These calculated values have been blurred a little, so none is exact.

The approximate r2SCAN+rVV10 with HSE06 band edges functional places the conduction-band offset (PbBi2Te4 minus HfS3) for a vertical PbBi2Te4/HfS3 heterostructure of monolayers at about -0.68 eV.
The relative energy when substituting for Si in the bulk-like region of Si (main interface site = 0) that approximate HSE06 hybrid DFT assigns to N in place of Ge or Si at the interface of Si0.75Ge0.25 on Si(001) (1.69×10¹⁴ per cm²) (remark: another sort of site lies lower; the alloy is an ordered stand-in; a nearly equal site gives another shift) is 0.1 eV.
If you need the binding energy of the complex (positive = bound) for N(S)[−1] + P(S)[−1] → (N(S)–P(S))[−2] for a P–N defect pair (P(S)–N(S)) in 2H-MoS2 (P63/mmc) (remark: N_S–P_S(-2) has its parts in two layers), approximate HSE06 hybrid DFT gives about 0.29 eV.
Note that the approximate HSE06 hybrid DFT binding energy of the complex (positive = bound) for neutral pair from neutral constituents for a B–B defect pair (B(Si)–B(Si)) in c-Si is about -0.16 eV.
At the approximate HSE06 hybrid DFT level, the metastable transition level (+5/+4) above E_v for a Ti–S defect pair (Ti(Ga)–S(O)) in monoclinic Ga2O3 (remark: S_O–Ti_Ga(+5) may not be converged) is 1.78 eV.
The approximate r2SCAN meta-GGA result for the impurity energy at the interface relative to the Si interior of Sb substituting for Ge or Si at the Si0.75Ge0.25/Si(001) heterointerface (0.84 x 10^14 cm^-2) (remark: the alloy is an ordered stand-in) is -0.02 eV.
For reference, the approximate HSE06 hybrid DFT binding energy of the complex (positive = bound) for neutral pair from neutral constituents for a Hf–Ga defect pair (Hf(Al)–Ga(Al)) in 2H-AlN is about -0.07 eV.
Approximate r2SCAN meta-GGA puts the binding energy of the complex (positive = bound) for B(Ga)[0] + Be(i)[+2] → (B(Ga)–Be(i))[+2] for a Be–B defect pair (Be(i)–B(Ga)) in α-GaN at 1.0 eV.
For B on Mg's site next to interstitial H in MgO (Fm-3m), we find the approximate HSE06 hybrid DFT metastable double donor level (+2/+1) below E_c to be 2.2 eV.
With approximate r2SCAN+rVV10 with HSE06 band edges, the valence-band offset (Sr2Ge minus ScAlN2) for ScAlN2(010) [wurtzite (10-10)] covered by Sr2Ge(100) is 2.1 eV.
Going by approximate r2SCAN meta-GGA, the interfacial segregation energy relative to bulk GaN for As in place of N at the interface of Al0.25Ga0.75N on GaN(0001) (2.85×10¹⁴ per cm²) should be 0.0 eV.
The approximate HSE06 hybrid DFT functional places the binding energy of the complex (positive = bound) for n-type limit, E_F = E_c for a W–C defect pair (W(Hf)–C(O)) in HfZrO4 (Pc, long-range-ordered alloy) (remark: some electrons of C_O–W_Hf(-5) may be the host's own; some electrons of W_Hf(-6) may be the host's own; W_Hf(-6) may not be converged; the host may rearrange around W_Hf(-6)) at -0.53 eV.
Modelling Si in place of Al, Ga or In at the interface of In0.5Al0.5P on In0.5Ga0.5P(001) (1.55×10¹⁴ per cm²) with approximate r2SCAN meta-GGA, one finds that the E_rel (Ga site, In0.5Ga0.5P interior, main interface site = 0) is 0.3 eV.
For a system consisting of a vertical WTeSe/GaS heterostructure of monolayers (remark: this method failed a lab check: barrier for holes), the approximate r2SCAN+rVV10 with HSE06 band edges valence-band offset (GaS minus WTeSe) is about -0.8 eV.
